Surrogate-model predictions

A Fe substitutional on Ga neighboring the Li interstitial in zinc blende gallium(III) arsenide was studied in surrogate HSE06, where its pairing energy (Fe_{Ga}⁻ + Liᵢ⁺ ⇌ (Fe_{Ga}-Liᵢ)⁰, energy cost of separating the pair) equals 0.48 eV.

Within ML-predicted HSE06, a B substitutional on La neighboring a Ga substitutional on La in rhombohedral LAO (remark: shallow levels aren't counted) is found to have a trap level E_t − E_v (+/2+) of 0.44 eV.

A Ti antisite on the O site neighboring the Be interstitial in anatase titania (I4₁/amd, no. 141) was studied in surrogate HSE06, where its pairing energy (neutral defects, energy cost of separating the pair) equals 0.56 eV.

Within ML-estimated r²SCAN, Lu migration by the vacancy mechanism in In2O3 (Ia-3) (bixbyite, on In's site, paired with a vacancy of In, charge -3) is found to have a migration barrier of 2.51 eV.

Within ML-estimated HSE06, a Sn substitutional on Ga neighboring the Mn interstitial in β-gallium(III) oxide (C2/m, no. 12) is found to have a pairing energy (Sn_{Ga}⁺ + Mnᵢ²⁺ ⇌ (Sn_{Ga}-Mnᵢ)³⁺, energy cost of separating the pair) of -0.94 eV.

Within ML-estimated HSE06, Mo on B's site next to Ti on B's site in cubic BAs (F-43m) (remark: shallow levels aren't counted) is found to have a trap depth E_c − E_t (+/2+) of 1.2 eV.

Within ML-predicted HSE06, S interstitial migration in bulk 2H-tungsten diselenide (q = -2) is found to have a migration barrier of 1.46 eV.

An O substitutional on C neighboring the Li interstitial in 4H-silicon carbide was studied in ML-predicted HSE06 (remark: shallow levels aren't counted), where its trap level E_t − E_v (+/3+) equals 1.11 eV.

Within surrogate HSE06, the Cu interstitial neighboring interstitial O in corundum (aluminum oxide) is found to have a pairing energy (Cuᵢ⁺ + Oᵢ⁻ ⇌ (Cuᵢ-Oᵢ)⁰, energy cost of separating the pair) of 1.54 eV.

Within surrogate HSE06, a K substitutional on Mo neighboring a Zn substitutional on Mo in 2H-molybdenum disulphide is found to have a pairing energy (E_F at the VBM, energy cost of separating the pair) of 1.81 eV.

Within estimated HSE06, C on N's site next to P on N's site in wurtzite AlN (P63mc) (remark: shallow levels aren't counted) is found to have a trap level E_t − E_v (2+/3+) of 0.52 eV.

Within ML-predicted HSE06, the Fe interstitial neighboring the Fe interstitial in cubic diamond (carbon) (remark: shallow levels aren't counted) is found to have an acceptor ionization energy (−/0) of 4.73 eV.

An O antisite on the Hf site neighboring the Na interstitial in zircon-type hafnium orthosilicate was studied in ML-predicted HSE06, where its pairing energy (O_{Hf}⁴⁻ + Naᵢ⁺ ⇌ (O_{Hf}-Naᵢ)³⁻, energy cost of separating the pair) equals 3.67 eV.

A N substitutional on O neighboring the Li interstitial in cubic scandia was studied in estimated HSE06 (remark: shallow levels aren't counted), where its trap level E_t − E_v (+/2+) equals 1.63 eV.

Co interstitial migration in zinc blende gallium antimonide (q = +3) was studied in ML-r²SCAN, where its migration barrier equals 0.86 eV.

Diffusion of the Cr_{Si}-V_{Si} complex in diamond-cubic silicon (q = +2) was studied in ML-predicted HSE06, where its migration barrier equals 1.52 eV.